# Estimates from a network trained on simulations for known or invented materials (not simulated directly)

- calcium(111)/tantalum pentoxide (110) (B-type pentoxide type): ML-r2SCAN+rVV10 (remark: this method failed a lab check) ideal work of separation 2.14 J/m2
- Ge1 Tc2 Ti3 (001) [#123]: ML-RPBE DFT-RPBE OH adsorption energy -1.35 eV
- NiFeON [Pca21], at 300 K: ML-r²SCAN phonon thermal conductivity of the isotopically pure crystal 18.0 W m⁻¹ K⁻¹
- Al0.125Ga0.875P0.5Sb0.5/SiGe (50% Ge) on a (110) Ge substrate: ML-HSE06+SOC (remark: this method failed a lab check) conduction band offset Ec(Si0.5Ge0.5) − Ec(Al0.125Ga0.875P0.5Sb0.5) -0.19 eV